| Formula | Symmetry | Functional | Remark | Result |
|---|---|---|---|---|
| As1 Ca1 | P6̄2m | ML-r2SCAN and r2SCAN+rVV10 | - | ionic dielectric constant 4.26 |
| B1 Ca4 Pt1 | P4/mmm | ML-DFT (r2SCAN) | - | RMS Fermi velocity 3.82 ×10⁵ m/s |
| HoZn5SnPdRu2 | Fm-3m | ML-DFT (r2SCAN) | 4f moments left out | DOS spin polarization at EF -3 % |
| Ir1 Ni4 | I4/m | ML-DFT (r2SCAN) | - | cohesive energy with SOC 4.93 eV/atom |